Learned estimates of DFT results (not first-principles results)

titanium(III) phosphide [Cmcm], phosphorus vacancy migration, path: the easiest
functional: ML-r²SCAN on a learned potential's paths
E_m: 1.58 eV

Hf5Ge3Si [P63/mcm], Ge migration by the vacancy mechanism, path: the easiest
functional: ML-r²SCAN on a learned potential's paths
E_m: 1.68 eV

Au3Ag [Cmcm], interstitial gold (Au_i) diffusion, path: the easiest
functional: ML-r²SCAN on a learned potential's paths
E_m: 0.17 eV

Ga7B6Sb7As [Pmma], gallium vacancy migration, ion charge: 3, path: the easiest
functional: ML-r²SCAN+rVV10 on a learned potential's paths
E_m: 1.50 eV

YCuS2 [P212121], S migration by the interstitial mechanism, path: the easiest
functional: ML-r²SCAN+rVV10 on a learned potential's paths
E_m: 0.59 eV

Ra2Sr2Bi2O [I4/mmm], radium vacancy migration, ion charge: 2, path: the easiest
functional: ML-HSE06 on a learned potential's paths
E_m: 1.01 eV

Y6CO3N2 [C2/m], oxygen vacancy migration, path: the easiest
functional: ML-r²SCAN on a learned potential's paths
E_m: 2.79 eV

Rh2MnSb [I4/mmm], rhodium vacancy migration, path: the easiest
functional: ML-r²SCAN on a learned potential's paths
E_m: 2.10 eV

Zn15Cu5P2N3 [Cm], interstitial copper (Cu_i) diffusion, path: the easiest
functional: ML-r²SCAN on a learned potential's paths
E_m: 0.37 eV

Dy3CuSnS7 [P63], S migration by the interstitial mechanism, path: the easiest
functional: ML-r²SCAN+rVV10 on a learned potential's paths
E_m: 0.57 eV

BiSb3Se6 [R-3m], selenium vacancy migration, ion charge: -2, path: the easiest
functional: ML-HSE06 on a learned potential's paths
E_m: 0.89 eV

Ba2PoO5 [C2/c], oxygen vacancy migration, ion charge: -2, path: the easiest
functional: ML-r²SCAN on a learned potential's paths
E_m: 0.70 eV

cubic cuprous nitride, interstitial copper (Cu_i) diffusion, ion charge: 1, path: the easiest
functional: ML-HSE06 on a learned potential's paths
E_m: 0.78 eV

ordered Ga0.5Al0.5Te [I-42d], interstitial aluminum (Al_i) diffusion, ion charge: 3, path: the easiest
functional: ML-HSE06 on a learned potential's paths
E_m: 0.62 eV

Ba7Sc(BO3)6 [R-3], interstitial boron (B_i) diffusion, path: the easiest
functional: ML-r²SCAN on a learned potential's paths
E_m: 1.16 eV

Ba6Ca4V6O25 [P-3], oxygen vacancy migration, ion charge: 1, path: the easiest
functional: ML-HSE06 on a learned potential's paths
E_m: 0.66 eV